About these data: all values are estimated by a machine-learned model of the named method and are neither calculated nor measured. Some random noise has been added.

ML-estimated HSE06 hybrid DFT | Ba on Si's site next to interstitial Cu in diamond cubic Si (Fd-3m) | binding energy (positive if they attract) (between neutral defects) | 2.3 eV
For reference, the ML-estimated HSE06 hybrid DFT neutral-interstitial binding energy for germanium containing an extra molybdenum atom between lattice sites attached to the AlV complex is 2.4 eV.
For an extra oxygen atom between lattice sites held at a single BeV defect in diamond-cubic Ge, we find the ML-estimated HSE06 hybrid DFT attachment energy (one extra neutral interstitial joining a neutral cluster, positive if bound) to be 2.4 eV.
Our ML-estimated HSE06 hybrid DFT estimate of the binding energy (positive if they attract) (between neutral defects) for the oxygen–tin complex (O(i)–Sn(Ge)) in Ge is about 0.3 eV.
Applied to an interstitial tungsten atom added to a dopant-vacancy complex of composition BV in diamond cubic Si (Fd-3m, No. 227), ML-estimated HSE06 hybrid DFT gives the interstitial binding energy (relative to the existing neutral cluster and a distant neutral interstitial, positive if bound) as 4.2 eV.
